{"compound": "crystalline Ta3Ca on an a-Al2O3 substrate", "method": "ML-r²SCAN", "remark": "a learned potential made the glass; this method failed a lab check", "eWF [eV]": 3.42}
{"compound": "MgPd on an a-Al2O3 substrate", "method": "ML-r²SCAN", "remark": "a learned potential made the glass; this method failed a lab check", "eWF [eV]": 3.70}
{"compound": "PtTa on amorphous Al2O3", "method": "ML-r²SCAN", "remark": "a learned potential made the glass; this method failed a lab check", "eWF [eV]": 4.31}
{"compound": "Ca3Hf on an a-HfO2 substrate", "method": "ML-r²SCAN", "remark": "a learned potential made the glass; this method failed a lab check", "eWF [eV]": 3.25}
{"compound": "PdHf on an a-ZrO2 substrate", "method": "ML-r²SCAN", "remark": "a learned potential made the glass; this method failed a lab check", "eWF [eV]": 3.76}
{"compound": "W3Os on an a-HfO2 substrate", "method": "ML-r²SCAN", "remark": "a learned potential made the glass; this method failed a lab check", "eWF [eV]": 3.97}
{"compound": "CaSr on an a-HfO2 substrate, with 4.5 O/nm² at the interface", "method": "ML-r²SCAN", "remark": "a learned potential made the glass; this method failed a lab check", "eWF [eV]": 3.30}
{"compound": "MgSc3 on an a-ZrO2 substrate", "method": "ML-r²SCAN", "remark": "a learned potential made the glass; this method failed a lab check", "eWF [eV]": 3.57}
{"compound": "Tl3Y on an a-SiO2 substrate", "method": "ML-r²SCAN", "remark": "a learned potential made the glass; this method failed a lab check", "eWF [eV]": 3.75}
{"compound": "largely disordered SrZr on amorphous ZrO2 with 7 O/nm² between them", "method": "ML-r²SCAN", "remark": "a learned potential made the glass; this method failed a lab check", "eWF [eV]": 3.47}
{"compound": "crystalline Nb3Sn on an a-Al2O3 substrate, with 7 O/nm² at the interface", "method": "ML-r²SCAN", "remark": "a learned potential made the glass; this method failed a lab check", "eWF [eV]": 4.38}
{"compound": "crystalline Nb3AlN4 on amorphous HfO2", "method": "ML-r²SCAN", "remark": "a learned potential made the glass; this method failed a lab check", "eWF [eV]": 4.03}